Properties predicted by machine learning for possibly hypothetical materials (not first-principles results).

[ML-HSE06+SOC] Hg0.625Cd0.375S/In0.75Ga0.25As0.3125P0.6875 heterojunction, pseudomorphic on Zn0.375Cd0.625Se(001) (remark: this method failed a lab check): conduction band offset (In0.75Ga0.25As0.3125P0.6875 relative to Hg0.625Cd0.375S) = 0.68 eV
[an ML model of a dielectric-dependent hybrid+SOC] Ba0.5Sr0.5TiO3/NaSbO3 heterojunction, pseudomorphic on SrSnO3(001) (remark: this method failed a lab check): valence band offset (Ba0.5Sr0.5TiO3 relative to NaSbO3) = 0.82 eV
[ML-DFT (r2SCAN)] Sr6Ge2As6Pd3Au [P3m1, no. 156]: plasma frequency = 2.98 eV
[ML-r2SCAN+rVV10] AlYON glass (26.2 at.% Al, 18.2 at.% Y, 34 at.% O and 21.7 at.% N) (remark: a learned potential made the glass): formation energy relative to the pure elements = -2.67 eV per atom
[ML-DFT (r2SCAN)] Mn3B20 [R-3m, no. 166] (remark: without LO-TO splitting): maximum zone-center phonon frequency (no LO-TO splitting) = 1174 1/cm
[ML-r2SCAN+rVV10] Ca8Cu3BiAs6P [P4_2/nmc, no. 137]: formation enthalpy = -1.12 eV per atom
[ML-DFT (r2SCAN)] Co2Si/Ga2AsSb(110): interface energy per unit area = 1.38 J m⁻²
[an ML model of the study of adsorption in HSE06 (starting from r2SCAN's structures)] NiS3 [Pm-3m, no. 221], (111) slab: hybrid-DFT (HSE06) adsorption energy for *F = 0.52 eV
[ML-r2SCAN+rVV10] Er2YbSe4 [Pnma, no. 62] (remark: 4f levels left out): estimated energy band gap = 0.04 eV
[ML-DFT (r2SCAN)] SiMgON glass (32.8 at.% Si, 9.2 at.% Mg, 24.4 at.% O and 33.6 at.% N) (remark: a learned potential made the glass): total dielectric constant (electronic + ionic) = 8.1
[ML-DFT (r2SCAN)] Sc2Mg2Pt [I4/mmm, no. 139]: plasma frequency = 4.29 eV
[ML-hybrid DFT (HSE06)] AgLiY2S4 [Cmcm, no. 63]: estimated energy band gap = 2.27 eV
[ML-DFT (r2SCAN)] TbY7Sc8O24 [R-3, no. 148] (remark: without LO-TO splitting): maximum zone-center phonon frequency (no LO-TO splitting) = 671 1/cm
[ML-r2SCAN with HSE06 band edges] Al2CS [P-4m2, no. 115], Ga-for-C substitution (Ga_C) (remark: further charges may be stable): (+/0) level relative to the valence band maximum = 0.86 eV
[ML-DFT (r2SCAN)] SmMgGe [P4/nmm], neutral Ge vacancy, Ge-rich: defect formation energy = 2.95 eV
[ML-hybrid DFT (HSE06)] Li2CdTiO4 [Pmn21], (110) surface, from the bulk band edges: E_vac − E_VBM = 7.00 eV
[ML-DFT (r2SCAN)] SiMgON glass (28.9 at.% Si, 10.2 at.% Mg, 46.9 at.% O and 14 at.% N) (remark: a learned potential made the glass): energy of formation (E_form) = -2.43 eV per atom
[ML-hybrid DFT (HSE06)] Al2HfS5 [R3m, no. 160]: electronic contribution to the dielectric constant = 5.78
[ML-r2SCAN with HSE06's shift] lead germanium oxide glass (Pb0.88Ge0.12O1.12) (remark: a learned potential made the glass; this method failed a lab check): estimated optical gap E_opt from Tauc extrapolation = 2.79 eV
[ML-r2SCAN+rVV10 with HSE06 band edges] cubic KH(100)/cubic AgI(111)B heterointerface: valence band offset (KH relative to AgI) = -0.05 eV
[ML-DFT (r2SCAN)] crystalline Ta3Re in contact with a-ZrO2, interfacial oxygen 4.5 nm⁻² (remark: a learned potential made the glass): ideal work of separation with unrelaxed surfaces = 3.66 J m⁻²
[ML-DFT (r2SCAN)] Zr4Ti4Mn3Fe3 [P-1]: estimated energy band gap = 0.00 eV
[ML-r2SCAN+rVV10] R-3m Sb2Te3(0001) on P42/mnm IrO2(110) (remark: this method failed a lab check): work of interfacial separation = 1.10 J m⁻²
[ML-DFT (r2SCAN)] Co3Al in contact with a-SiO2 (remark: a learned potential made the glass): ideal work of separation with unrelaxed surfaces = 0.89 J m⁻²